Estimates, from a fitted model

For each compound: ML-estimated coefficient of thermal conductivity [W/(m K)]; ML-estimated bulk modulus [GPa]; ML-estimated enthalpy of formation [eV per atom]; ML-estimated Debye temperature Θ_D [kelvin]
cubic Ta₀.₉₅Cr₀.₀₅C [Fm-3m, no. 225] 36.4 344 -0.70 590
BGe 34.8 123 0.04 580
HfZnAg2S4 0.63 56 -0.90 200
tellurium hexafluoride 1.91 8.8 -2.07 180
titanium nitride fluoride 7.3 129 -2.43 590
CoTiP 11.1 201 -1.11 620
Gd₀.₉₉Nd₀.₀₁VO₄ 8.2 124 -3.16 400
NdAsS₄ 1.62 42.0 -1.06 260
BeP₂Si 65 105 -0.50 660
Dy₄.₂₆Pr₁.₇₄CoS₂ 1.25 63 -1.05 200
CoSe₄V₂ 2.82 81 -0.76 280
Mn2O 9.9 117 -1.16 440
LiGa₀.₈Al₀.₂S₂ 5.2 49.7 -1.27 360
Al₂Te₀.₉₅Ti₀.₀₅O₅ 3.47 83 -2.59 500
Cs3Bi2I6Cl2.1F0.9 0.190 13.7 -1.28 110
In₆K₂SiGe₃Se₆ 0.60 27.3 -0.53 180